AgCu$_{4}$Ti$_{4}$Hf$_{9}$ (No. 216); ML-DFT-r2SCAN; estimated energy gap: 0.0 eV
Ag$_{5}$PdMg$_{6}$ (No. 10); ML-DFT-r2SCAN; estimated energy gap: 0.0 eV
C$_{12}$H$_{12}$CrO$_{6}$ (No. 146); ML-r2SCAN+rVV10; estimated energy gap: 3.5 eV
ThAg$_{2}$I$_{5}$Br (No. 107); ML-r2SCAN+rVV10; estimated energy gap: 2.4 eV
Cu4OSe (Cmc21); ML-r2SCAN+rVV10; estimated energy gap: 0.0 eV
Au$_{3}$AgPd$_{2}$ (No. 38); ML-DFT-r2SCAN; estimated energy gap: 0.0 eV
Sr$_{2}$SeO (No. 129); ML-r2SCAN+rVV10; estimated energy gap: 2.8 eV
Co(H$_{2}$TeO$_{3}$)$_{2}$Cl$_{2}$·2H$_{2}$O (No. 14); ML-r2SCAN+U+rVV10; estimated energy gap: 3.7 eV